Surrogate-model predictions

At the ML-estimated r²SCAN+rVV10 level, Zr5Si3(10-11) [P63/mcm] on top of Ta(110) [Im-3m] shows a work of separation of 3.8 J/m².

According to ML-estimated r²SCAN+rVV10, Ir(001) on ZrN(110) (rock salt structure) (remark: this method has passed no lab check, and failed one on pairs that react) has a work of separation of 4.8 J/m².

At the ML-estimated r²SCAN+rVV10 level, SnO2(100) [P42/mnm] on top of HfSe3(001) [P21/m] shows a work of separation of 0.3 J/m².

According to ML-estimated r²SCAN+rVV10, NiMnSb(110) [F-43m] on top of ScGe(010) [Cmcm] has a work of separation of 2.1 J/m².